Surrogate-model predictions

At the ML-estimated r2SCAN+rVV10 level, P63/mmc Ta3AlC2(0001) on P63mc ZnO(0001)A (remark: this method failed a lab check: work of separation) shows a work of separation of 4.23 J/m².